formula  symmetry  case  theory  remark  defect formation energy at mid-gap under the most favorable growth conditions [eV]
Ca3FeN3  Cmcm, #63  manganese incorporated on the iron sublattice (MnFe)  an ML model of the study of a defect (r²SCAN, against HSE06's band edges)  further charges may be stable  0.32